Machine-learning estimates for possibly hypothetical materials (not simulated directly)

Calculations on Te11H15NO (P-1) with ML-r2SCAN+rVV10 yield a hole eff. mass of 1.07 m0.
Calculations on melt-quenched amorphous Ge0.08As0.13Te0.13Se0.66 with an ML model of a learned potential yield a mass density of 4.37 g/cc.
With ML-hybrid DFT (HSE06), we obtain for a native Nb interstitial in wolframite-type gallium niobate (remark: further charges may be stable) an acceptor ionization energy (-1/0) of 4.08 eV.
With ML-HSE06 + spin-orbit coupling, we obtain for Ge/Al0.1875Ga0.8125P0.5Sb0.5 on InP(001) (remark: this method failed a lab check) a CBM of Al0.1875Ga0.8125P0.5Sb0.5 relative to Ge of 0.55 eV.